Surrogate-model predictions

La_{Ga}–Mg_{Ga} in monoclinic Ga2O3 was studied in ML-predicted HSE06, where its binding energy (positive = bound) for neutral pair from neutral constituents equals 0.38 eV.
P on Hf's site next to S on O's site in monoclinic HfO2 (P21/c) was studied in ML-HSE06 (remark: shallow levels aren't counted), where its (1-/3-) transition level above the valence band equals 5.02 eV.
Within ML-HSE06, interstitial Na next to interstitial Ni in anatase TiO2 (I41/amd) is found to have a binding energy (positive = bound) for Na_{i}¹⁺ + Ni_{i}⁰ → (Na_{i}–Ni_{i})¹⁺ of 0.09 eV.
Br_{O}–S_{O} in B1 MgO was studied in surrogate HSE06, where its binding energy (positive = bound) for EF at midgap equals 0.23 eV.
Within surrogate HSE06, Cu_{i}–O_{i} in low quartz (SiO2) is found to have a binding energy (positive = bound) for Cu_{i}²⁺ + O_{i}⁰ → (Cu_{i}–O_{i})²⁺ of 0.51 eV.
Within ML-HSE06, Ge_{Al}–Si_{O} in corundum (Al2O3) is found to have a binding energy (positive = bound) for neutral pair from neutral constituents of 3.74 eV.
Within ML-estimated HSE06, As_{C}–Y_{C} in diamond (C) is found to have a binding energy (positive = bound) for As_{C}¹⁺ + Y_{C}⁰ → (As_{C}–Y_{C})¹⁺ of 0.59 eV.
C on Ga's site next to Nb on Ga's site in wurtzite GaN (P63mc) was studied in ML-predicted HSE06, where its binding energy (positive = bound) for neutral pair from neutral constituents equals 1.01 eV.
P_{Si}–Te_{Si} in 4H-SiC was studied in ML-HSE06 (remark: shallow levels aren't counted), where its (1+/0) donor level above the valence band equals 3.04 eV.
Within ML-estimated HSE06, Sb on Si's site next to interstitial vanadium (V, which isn't a vacancy) in diamond cubic Si (Fd-3m) is found to have a binding energy (positive = bound) for EF at the VBM of -0.63 eV.
C_{Mo}–H_{i} in 2H-MoS2 was studied in estimated HSE06, where its binding energy (positive = bound) for C_{Mo}¹⁻ + H_{i}⁰ → (C_{Mo}–H_{i})¹⁻ equals 2.64 eV.
Within ML-HSE06, F_{O}–N_{O} in wurtzite ZnO is found to have a binding energy (positive = bound) for F_{O}¹⁺ + N_{O}⁰ → (F_{O}–N_{O})¹⁺ of 0.09 eV.